Estimated by a model fitted to DFT

* monoclinic HfO₂, pair made of a vanadium interstitial and a N substitutional on O: ML-HSE06 hybrid DFT (remark: shallow levels aren't counted) ε(8+/7+) − Ev 0.2 eV